According to an ML model of the study of adsorption in HSE06+D4 (starting from r2SCAN's structures), the (-121) surface of ScTi9N9 in P-1 has an E_ads(O) from HSE06+D4 of -2.24 eV.
At the ML model of the study of adsorption in HSE06 (starting from r2SCAN's structures) level, a (111) slab of cubic InNi7Ir in Fm-3m, cubic shows an E_ads(S) from HSE06 of -1.98 eV.
According to ML-BEEF-vdW, on RPBE's structures, the (111) surface of TaSiNi2GeRh in P1 has a BEEF-vdW adsorption energy of CO of -1.72 eV.
According to an ML model of the study of adsorption in HSE06+D4 (starting from r2SCAN's structures), a (111) slab of monoclinic Fe2Ni6Ga in C2/m, monoclinic has an E_ads(H) from HSE06+D4 of -0.83 eV.
At the ML-r²SCAN level, a (100) slab of orthorhombic Tm6Fe2Rh in Immm, orthorhombic shows an E_ads of CO (r2SCAN) of -3.12 eV.
According to an ML model of the study of adsorption in HSE06+D4 (starting from r2SCAN's structures), a (132) slab of orthorhombic Pd3Co in Cmcm, orthorhombic has a CH3 adsorption energy (HSE06+D4) of 0.51 eV.
At the ML-r²SCAN level, the (0001) surface of Ni3Sb4 in P63/m shows a H adsorption energy (r2SCAN) of -0.08 eV.
At the ML-RPBE level, a (201) slab of orthorhombic AcSc3Cu4Ir4 in Pbcm, orthorhombic shows an adsorption energy of atomic carbon at the GGA-RPBE level of 2.03 eV.
At the ML model of the study of adsorption in HSE06 (starting from r2SCAN's structures) level, a (0001) slab of rhombohedral Sc5Zr3N8 in R-3m, rhombohedral shows a HSE06 adsorption energy of OH of -2.16 eV.
According to ML-RPBE, the (110) surface of LaYSc in P4/mbm has an adsorption energy of atomic oxygen at the GGA-RPBE level of -3.27 eV.
At the ML model of the study of adsorption in HSE06 (starting from r2SCAN's structures) level, a (11-20) slab of rhombohedral Eu3Mn2SbO9 in R3m, rhombohedral shows an E_ads(Cl) from HSE06 of -1.05 eV.
According to ML-r²SCAN, a (001) slab of tetragonal YPd2Sn2 in P4/nmm, tetragonal has an O adsorption energy (r2SCAN) of -1.25 eV.
According to an ML model of the study of adsorption in HSE06 (starting from r2SCAN's structures), a (111) slab of cubic Sc2CoGa6 in Fm-3m, cubic has a HSE06 adsorption energy of OH of -0.98 eV.
According to ML-RPBE, a (10-17) slab of rhombohedral PbGeTe2 in R-3m, rhombohedral has a RPBE-calculated adsorption energy E_ads for OOH of 4.09 eV.
According to ML-RPBE, a (100) slab of monoclinic Sc3InSe in P2_1/m, monoclinic has an adsorption energy of atomic oxygen at the GGA-RPBE level of -3.03 eV.
According to an ML model of the study of adsorption in HSE06 (starting from r2SCAN's structures), a (10-10) slab of hexagonal W9Au3C8 in P-6m2, hexagonal has an E_ads(S) from HSE06 of -2.81 eV.
According to ML-RPBE, a (001) slab of tetragonal Ta2Pt9In in P4/mmm, tetragonal has a RPBE-calculated adsorption energy E_ads for CO of -1.00 eV.
According to ML-RPBE, a (001) slab of tetragonal Te2Sb in I4/mmm, tetragonal has an adsorption energy of atomic hydrogen at the GGA-RPBE level of 0.57 eV.
According to an ML model of the study of adsorption in HSE06 (starting from r2SCAN+rVV10's structures), a (110) slab of tetragonal LiNiNbO4 in P4_322, tetragonal has a HSE06 adsorption energy of CO of -0.39 eV.
At the ML-BEEF-vdW, on RPBE's structures level, a (001) slab of tetragonal BaMgPdSn2 in P4/nmm, tetragonal shows an E_ads(H) from BEEF-vdW of -0.03 eV.
At the ML model of the study of adsorption in HSE06+D4 (starting from r2SCAN's structures) level, the (122) surface of Ca4Cd3NiHf8O24 in P-1 shows an E_ads(F) from HSE06+D4 of 0.32 eV.
According to ML-r²SCAN, a (215) slab of tetragonal LaRu4P3 in P4/mmm, tetragonal has an E_ads of H2O (r2SCAN) of -0.84 eV.
At the ML-r²SCAN level, a (110) slab of tetragonal Tb2AlAg in P4/mmm, tetragonal shows an E_ads of OH (r2SCAN) of -2.35 eV.
According to ML-BEEF-vdW, on RPBE's structures, a (110) slab of orthorhombic Zr12In3CoCu2Au6 in Cmmm, orthorhombic has a BEEF-vdW adsorption energy of CO of -2.19 eV.